# Machine-learning estimates (not calculations)

Q: What does ML-r²SCAN give for a neutral vanadium monovacancy (v(V)) in orthorhombic vanadium zinc silicide VZnSi (space group No. 62) (V-rich)?
A: The E_f (unrelaxed) is 2.29 eV.